1. (11-20)-oriented Sc3AsGa2 surface (space group #189): ML-r²SCAN+rVV10 specific surface energy 1.41 J m-2
2. Cr(110) on BeO(10−10) (wurtzite structure): ML-r²SCAN+rVV10 with HSE06 band edges Schottky barrier height for electrons 4.99 eV
3. Y2RuGeSi (space group #12): ML-DFT (r2SCAN) predicted band gap Eg 0.00 eV
4. tetragonal Pd4S(001) grown on rock-salt NiO(100): ML-r²SCAN+rVV10 (remark: this method failed a lab check) W_sep 1.88 J m-2